Reminder to self: ML-estimated volume per atom of Cs2MnHgP2S7 = 27.4 Å³.

Reminder to self: ML-estimated volume per atom of Cd2AsF2 = 17.67 Å³.